Surrogate-model predictions

formula & symmetry & system & functional & remark & result \\
\hline
monoclinic ZrO2 & - & Fe on the Zr sublattice as a nearest neighbour of W occupying one Zr site & ML-predicted HSE06 & shallow levels aren't counted & thermodynamic +3/+2 level above the valence band 0.5 eV \\
wurtzite AlN & - & interstitial Mn atom next to the Al monovacancy & ML-HSE06 & - & binding energy (positive if they attract) (v_Al(0) + Mn_i(+2) → v_Al–Mn_i(+2)) 4.42 eV \\
monoclinic HfO2 & - & Mo_Hf substitution next to Te substituting for O & ML-estimated HSE06 & - & binding energy (positive if they attract) (Mo_Hf(+2) + Te_O(+2) → Mo_Hf–Te_O(+4)) -0.49 eV \\
4H-SiC & P63mc & vacancy of Si next to interstitial vanadium (V, which isn't a vacancy) & estimated HSE06 hybrid DFT & - & binding energy (positive if they attract) (between neutral defects) 5.83 eV \\